Output of a DFT surrogate for real and hypothetical materials.

With an ML model of the study of a defect (r2SCAN+rVV10, against HSE06's band edges), we obtain for strontium replacing silver (Sr_Ag) in ordered AgInSe1.5S0.5 (C2) (remark: further charges may be stable) a defect's formation energy in mid-gap, under the growth that favours it of 1.15 eV. With ML-r2SCAN with HSE06 band edges, we obtain for gadolinium replacing cesium (Gd_Cs) in CsHf3TaNi3S9 (C2/c) (defect formation energy minimized over growth conditions) (remark: further charges may be stable) a formation energy with Fermi level in mid gap of 2.12 eV. Calculations on Li on Sr's site in SrGa2Si2O8 (C2/c) (in the growth that favours it most) with ML-r2SCAN with HSE06 band edges (remark: further charges may be stable) yield a formation energy with Fermi level in mid gap of 1.40 eV. Calculations on an interstitial cadmium atom (Cd_i) in Al4SnO7 (Pmn2_1) with an ML model of the study of a defect (r2SCAN, against HSE06's band edges) (remark: further charges may be stable) yield a defect's formation energy in mid-gap, under the growth that favours it of 1.66 eV. With ML-r2SCAN with HSE06 band edges, we obtain for an oxygen self-interstitial (O_i) in ordered Ge0.5Si0.5O2 (P2_1) (defect formation energy minimized over growth conditions) (remark: further charges may be stable) a formation energy with Fermi level in mid gap of 3.14 eV. With ML-r2SCAN with HSE06 band edges, we obtain for a scandium vacancy (V_Sc) in Sc3Zn9In6NO21 (R3m) (defect formation energy minimized over growth conditions) (remark: further charges may be stable) a formation energy with Fermi level in mid gap of 5.44 eV. With ML-r2SCAN with HSE06 band edges, we obtain for a sodium self-interstitial (Na_i) in sodium hexafluoroantimonate (R-3) (defect formation energy minimized over growth conditions) (remark: further charges may be stable) a formation energy with Fermi level in mid gap of -0.89 eV. With an ML model of the study of a defect (r2SCAN, against HSE06's band edges), we obtain for an interstitial lanthanum atom (La_i) in ordered Cd0.5Zn0.5GeP2 (I-4) (remark: further charges may be stable) a defect's formation energy in mid-gap, under the growth that favours it of 4.64 eV.